Surrogate-model predictions.

Calculations on monoclinic Ta₃Bi₃Te₂Se (Cm, No. 8) with ML-HSE06 hybrid DFT yield a predicted band gap of 0.0 eV. With ML-r2SCAN meta-GGA, we obtain for the (20-21) surface of La2Al3Sn (P6/mmm) a work function of 3.6 eV. Calculations on amorphous Hf40Al38La16Ti6 oxide with ML-r²SCAN+rVV10 (remark: a learned potential made the glass) yield a density of 6.6 g/cm³. Calculations on rhombohedral PbZr₄S₈ (R-3m, No. 166) with ML-r2SCAN meta-GGA yield a resistivity at 300 K of 88 μΩ cm. Calculations on monoclinic Mn₂Si₅Au₅(31-3) surface (C2/m, No. 12) with an ML model of the study of adsorption in HSE06 (starting from r²SCAN's structures) yield an adsorption energy of S by HSE06 of -1.1 eV. With ML-r2SCAN meta-GGA, we obtain for the Ti host with Zr solute at T = 900 K a free energy of segregation to grain boundaries of -0.2 eV. Calculations on orthorhombic BaOF (Amm2, No. 38) with ML-r2SCAN meta-GGA (remark: without LO-TO splitting) yield a highest zone-center phonon frequency of 813 cm⁻¹. With ML-HSE06 hybrid DFT, we obtain for the (011) surface of RbInW2O8 (P2/c) (from the bulk band edges) an ionization potential of 7.7 eV. Calculations on Fm-3m Al(111) on I41/amd Mg2NF(001) with ML-r²SCAN+rVV10 with HSE06 band edges (remark: this method failed a lab check) yield an electron barrier of 1.2 eV. Calculations on BiRuO4 (C2/c) with ML-r²SCAN+rVV10 yield a predicted band gap of 0.5 eV. With ML-HSE06 + spin-orbit coupling, we obtain for In0.3125Al0.3125Ga0.375As0.625Sb0.375/Al0.5Ga0.5Sb on InAs0.875Sb0.125(001) (remark: this method failed a lab check) an electron barrier from the first layer into the second of 0.7 eV. With ML-r2SCAN meta-GGA, we obtain for CaZnTi2O6 (R3) a static dielectric constant of 25. Calculations on triclinic Sr₁₆Co₂Cu₇O₂₉ (P1, No. 1) with ML-r²SCAN+U and HSE06 yield an electronic permittivity of 5.4. With ML-r2SCAN meta-GGA, we obtain for CsHSn2P2O9 (P21/c) a predicted band gap of 3.7 eV. Calculations on rhombohedral SnNiF₆ (R-3, No. 148) with ML-r²SCAN+U and HSE06 yield a static dielectric constant of 4.9. With ML-r2SCAN meta-GGA, we obtain for the neutral point defect V_O in orthorhombic Y₂AgNiO₅ (Immm, No. 71) (O-rich conditions) a formation energy of 1.8 eV. With ML-r2SCAN meta-GGA, we obtain for hexagonal NaMgCd₆ (P-6m2, No. 187) a bulk modulus of 46 GPa. With ML-HSE06 hybrid DFT, we obtain for amorphous titanium silicon oxynitride (Si/(Ti+Si) = 0.36, N/(N+O) = 0.17) (remark: a learned potential made the glass) a predicted gap with tail states of 3.2 eV. With ML-HSE06 + spin-orbit coupling, we obtain for the Al₀.₆₈₇₅Ga₀.₃₁₂₅P₀.₆₂₅Sb₀.₃₇₅/Al₀.₅₆₂₅Ga₀.₄₃₇₅As₀.₄₃₇₅P₀.₅₆₂₅ interface grown on AlAs₀.₆₈₇₅P₀.₃₁₂₅(001) (remark: this method failed a lab check) a hole barrier from the first layer into the second of 0.7 eV. With ML-r²SCAN+D3, we obtain for amorphous As64S7Se29 (remark: a learned potential made the glass) a formation energy of 0.0 eV/atom. Calculations on tetragonal Na₂IrF₆ (disodium hexafluoroiridate) (P4₂/mnm, No. 136) with ML-HSE06 hybrid DFT yield a predicted band gap of 2.2 eV. Calculations on amorphous Zr₀.₇₂La₀.₂₈O₁.₈₆ with ML-r²SCAN+rVV10 (remark: a learned potential made the glass) yield a Young's modulus of 118 GPa. Calculations on hexagonal Si₂Se₃ (P6₁22, No. 178) with ML-r²SCAN+rVV10 yield a predicted band gap of 2.5 eV. Calculations on hexagonal Ti₃Te₄ (P6₃/m, No. 176) with ML-r²SCAN+rVV10, from the Fermi surface yield a mean plasma frequency of 1.4 eV.